Estimates for ideal, clean interfaces

- orthorhombic ZrPtGe(001) deposited on cubic Ir(100): estimated r2SCAN+rVV10 ideal work of separation 4.59 J m⁻²
- tetragonal TiAlN₂(001) [rock salt (100)] deposited on cubic GaP(110): estimated r2SCAN+rVV10 (remark: this method failed a lab check: work of separation) ideal work of separation 1.27 J m⁻²
- cubic CoAl(111) deposited on trigonal CaMg₂N₂(0001): estimated r2SCAN+rVV10 (remark: this method failed a lab check: work of separation) ideal work of separation 1.9 J m⁻²
- cubic MgCu₂(110) deposited on cubic LiBr(100): estimated r2SCAN+rVV10 (remark: this method failed a lab check: work of separation) ideal work of separation 0.53 J m⁻²